Calculated results with some random noise added

formula & system & method & transition level above valence band (0/-2) [eV] \\
\hline
α-Al2O3 & Zr on the Al sublattice immediately neighbouring substitutional Si on the Al site & approximate HSE06 & 7.53 \\